Estimated by a model fitted to DFT

formula, theory, remark, ideal work of separation [J/m^2]
FePd (101) [P4/mmm]/CaSO4 (001) [Cmcm] junction, ML-estimated r²SCAN+rVV10, this method failed a lab check: work of separation, 0.58
ZrTe3 (001) [P2_1/m]/Fe3Al (100) [Fm-3m] junction, ML-estimated r²SCAN+rVV10, -, 2